Machine-learning estimates, not calculations

P2$_1$3 CoSi(110) on Pnma ThSe$_2$(101) was studied in ML-estimated r²SCAN+rVV10 (remark: this method failed a lab check: work of separation), where its work of separation equals 0.87 J/m².
Within ML-estimated r²SCAN+rVV10, Fd$\bar{3}$m LaRu$_2$(111) on R$\bar{3}$c GaF$_3$(0001) (remark: this method failed a lab check: work of separation) is found to have a work of separation of 3.23 J/m².
Im$\bar{3}$m Fe(110) on Pm$\bar{3}$m BaMoO$_3$(100) was studied in ML-estimated r²SCAN+rVV10, where its work of separation equals 2.83 J/m².
a NiAl(110)/VB(111) stack was studied in ML-estimated r²SCAN+rVV10 (remark: this method has passed no lab check, and failed one on pairs that react), where its work of separation equals 3.92 J/m².
P$\bar{6}$m2 MoC(10$\bar{1}$0) on Pm$\bar{3}$m TiTc(100) was studied in ML-estimated r²SCAN+rVV10, where its work of separation equals 5.66 J/m².
Within ML-estimated r²SCAN+rVV10, a Na(110)/SrVO$_3$(110) stack (remark: this method has passed no lab check, and failed one on pairs that react) is found to have a work of separation of 0.93 J/m².
Within ML-estimated r²SCAN+rVV10, I4/mmm SrGa$_4$(101) on I$\bar{4}$2m Cu$_2$CdSnS$_4$(001) (remark: this method failed a lab check: work of separation) is found to have a work of separation of 1.35 J/m².
Within ML-estimated r²SCAN+rVV10, Cmcm InBr(110) on P2$_1$/m V$_2$O$_5$(001) is found to have a work of separation of 0.44 J/m².
Within ML-estimated r²SCAN+rVV10, Fm$\bar{3}$m Ag(100) on Pm$\bar{3}$m PrB$_6$(111) is found to have a work of separation of 1.45 J/m².
Within ML-estimated r²SCAN+rVV10, Fm$\bar{3}$m LiI(100) on Fm$\bar{3}$m CrN(100) is found to have a work of separation of 0.48 J/m².
Pm$\bar{3}$m Sc$_3$InN(100) on Cmcm VB(010) was studied in ML-estimated r²SCAN+rVV10, where its work of separation equals 3.35 J/m².
Within ML-estimated r²SCAN+rVV10, I4/mmm HfH$_2$(101) on Pm$\bar{3}$m NdCd(100) is found to have a work of separation of 2 J/m².
Within ML-estimated r²SCAN+rVV10, Fd-3m LuRh2(100) on F-43m GaP(100) (remark: this method failed a lab check: work of separation) is found to have a work of separation of 3.98 J/m².
Within ML-estimated r²SCAN+rVV10, P6/mmm LaCu2(10-11) on I41md NbAs(103) is found to have a work of separation of 2.23 J/m².
Within ML-estimated r²SCAN+rVV10, Pmmn RuB$_2$(001) on P4$_2$/mnm RuO$_2$(101) is found to have a work of separation of 3.14 J/m².
I4/mcm Zr2Ni(110) on P63/mmc Ho(0001) was studied in ML-estimated r²SCAN+rVV10, where its work of separation equals 3.13 J/m².